Estimated by a model fitted to DFT

compound, space group, system, functional, result
rock-salt MgO, -, Sc_Mg-Cu_i complex, ML-estimated HSE06, binding energy (attraction positive) for Sc_Mg(+1) + Cu_i(-1) → Sc_Mg–Cu_i(0) 1.12 eV
wurtzite GaN, P63mc, Sc substituting for Ga and La on the Ga sublattice side by side, ML-HSE06, Fermi-level-dependent binding energy at the valence band's top 0.08 eV
wurtzite AlN, P63mc, 1NN complex of Al occupying one N site with a single K interstitial, surrogate HSE06, pair binding energy (Al_N(-1) + K_i(+1) → Al_N–K_i(0)) 1.16 eV
4H-SiC, P63mc, "Te on C's site next to vanadium (V, which isn't a vacancy) on C's site", surrogate HSE06, binding energy (positive if they attract) (Te_C(+1) + vanadium_C(0) → Te_C–vanadium_C(+1)) 1.02 eV
diamond cubic Si, Fd-3m, Sc on Si's site next to interstitial Cl, surrogate HSE06, binding energy for Sc_Si(-1) + Cl_i(+1) → Sc_Si–Cl_i(0) 1.12 eV
monoclinic HfO2, -, 1NN complex of one C atom in place of a host Hf atom with an extra Be atom between lattice sites, ML-HSE06, association energy for C_Hf(-2) + Be_i(0) → C_Hf–Be_i(-2) 3.54 eV
HfZrO4, Pc, "nearest-neighbor pair of Y at a Hf site and substitutional Na on the Zr sublattice, an ordered alloy", surrogate HSE06, pair binding energy (Na_Zr(+1) + Y_Hf(+1) → Na_Zr–Y_Hf(+2)) 0.66 eV
α-Al2O3, -, C in place of one O atom paired with a Co interstitial, estimated HSE06, pair binding energy at total charge -1 2.27 eV